Surrogate-model predictions

film of ZrB$_{12}$(100) on ThP(100) | surrogate r²SCAN+rVV10 | work of separation (WoS) 2.38 J m⁻²
P6/mmm LaZn5(0001) on P6/mmm SrPd5(0001) | surrogate r²SCAN+rVV10 | work of separation (WoS) 4.25 J m⁻²
film of Te$_2$O$_5$(001) on BaI$_2$(101) | surrogate r²SCAN+rVV10 | work of separation (WoS) 0.59 J m⁻²
film of GeF$_2$(011) on CaZrO$_3$(010) | surrogate r²SCAN+rVV10 | work of separation (WoS) 1.37 J m⁻²
film of PdCoO$_2$(0001) on Ru$_5$Si$_3$(100) | surrogate r²SCAN+rVV10 | work of separation (WoS) 4.91 J m⁻²
film of Ta$_2$Ni(101) on cubic C(100) | surrogate r²SCAN+rVV10 (remark: this method failed a lab check: work of separation) | work of separation (WoS) 4.73 J m⁻²
PrB6 (111) (Pm-3m)/LiCoO2 (0001) (R-3m) interface | surrogate r²SCAN+rVV10 (remark: this method failed a lab check: work of separation) | work of separation (WoS) 0.89 J m⁻²
Pm-3m FeNi3(110) on Pm-3m ErMg(100) | surrogate r²SCAN+rVV10 | work of separation (WoS) 3.57 J m⁻²
P-3m1 Ta2C(01-11) on P-3m1 Co2AlSi2(01-11) | surrogate r²SCAN+rVV10 | work of separation (WoS) 3.48 J m⁻²
film of WC(10-10) on NbIr$_3$(110) | surrogate r²SCAN+rVV10 | work of separation (WoS) 5.36 J m⁻²
film of rhombohedral Al$_2$O$_3$(01-12) on LiTa$_3$O$_8$(010) | surrogate r²SCAN+rVV10 | work of separation (WoS) 2.25 J m⁻²
film of body-centered cubic W(111) on PrMg(100) | surrogate r²SCAN+rVV10 | work of separation (WoS) 3.41 J m⁻²
R-3m Ba3Nb2O8(0001) on Cmcm TlI(010) | surrogate r²SCAN+rVV10 | work of separation (WoS) 0.53 J m⁻²
film of β-Co(110) on Au(100) | surrogate r²SCAN+rVV10 | work of separation (WoS) 3.27 J m⁻²
film of NbRu(101) on YNiSb(110) | surrogate r²SCAN+rVV10 (remark: this method failed a lab check: work of separation) | work of separation (WoS) 3.18 J m⁻²
Ag(111) on V2O5(001) (shcherbinaite structure) | surrogate r²SCAN+rVV10 (remark: this method failed a lab check: a work of adhesion's change between two substrates) | interfacial cleavage energy 0.82 J m⁻²
AgYTe2 (100) (P-42_1m)/K2PtCl4 (001) (P4/mmm) interface | surrogate r²SCAN+rVV10 | work of separation (WoS) 0.17 J m⁻²
film of Zr$_2$Se(010) on ZrNi$_3$(10-11) | surrogate r²SCAN+rVV10 | work of separation (WoS) 4.1 J m⁻²
film of cubic GeTe(100) on BaZnO$_2$(01-12) | surrogate r²SCAN+rVV10 | work of separation (WoS) 1.14 J m⁻²
BaNiO3 (11-20) (P6_3/mmc)/PbBr2 (100) (Pnma) interface | surrogate r²SCAN+rVV10 | work of separation (WoS) 1.09 J m⁻²
P63/mmc Hf(10-10) on Pnma TcP3(100) | surrogate r²SCAN+rVV10 (remark: this method failed a lab check: work of separation) | work of separation (WoS) 4.96 J m⁻²
film of Ti$_3$Al(10-10) on Pd$_2$Ge(11-21) | surrogate r²SCAN+rVV10 | work of separation (WoS) 3.78 J m⁻²
film of ZrMo$_2$(110) on LaFeO$_3$(100) | surrogate r²SCAN+rVV10 (remark: this method failed a lab check: work of separation) | work of separation (WoS) 2.79 J m⁻²
P63/mmc NiAs(10-11) on P-3m1 Hf2N2S(01-11) | surrogate r²SCAN+rVV10 (remark: this method failed a lab check: work of separation) | work of separation (WoS) 1.32 J m⁻²